Machine-learning estimates, not calculations

[ML-estimated r2SCAN meta-GGA] anatase titanium dioxide [#141], F_i migration, q=-1: migration barrier = 0.56 eV
[ML-HSE06 hybrid DFT] SiC [F-43m], As migration by the vacancy mechanism, 3C, on C's site, paired with a vacancy of C, charge +1: migration barrier = 4.92 eV